# Properties predicted by machine learning for known or invented materials

Calculations on a Sb dopant on a Sn site in Cu2ZnSnS4 (copper zinc tin sulphide) [Pmn2_1, No. 31] with ML-r2SCAN with HSE06 band edges (remark: further charges may be stable) yield an E(+/0) - E_VBM of 0.5 eV.